Estimates for ideal, clean interfaces

MgAl2Se4(0001) on a RaF2(111) substrate by ML-predicted r²SCAN+rVV10 -> work of separation 0.56 J/m²
Fm-3m Au(111) on P21/c Ba2TiO4(10-1) by ML-predicted r²SCAN+rVV10 (remark: this method failed a lab check: work of separation) -> work of separation 0.92 J/m²
ScTe(10-11) on a LiTl(110) substrate by ML-predicted r²SCAN+rVV10 -> work of separation 1.04 J/m²
Bi2Ir2O7(100) on a HoHg(100) substrate by ML-predicted r²SCAN+rVV10 -> work of separation 4.89 J/m²
NiAl(110) on a CuPN2(110) substrate by ML-predicted r²SCAN+rVV10 (remark: this method failed a lab check: work of separation) -> work of separation 2.66 J/m²
Mo3Ge(100) on a Nb3Si2(100) substrate by ML-predicted r²SCAN+rVV10 -> work of separation 4.56 J/m²
VN(100) on a Cu15Si4(100) substrate by ML-predicted r²SCAN+rVV10 -> work of separation 1.93 J/m²
Cu(111) on an YInO3(10-10) substrate by ML-predicted r²SCAN+rVV10 (remark: this method failed a lab check: work of separation) -> work of separation 1.27 J/m²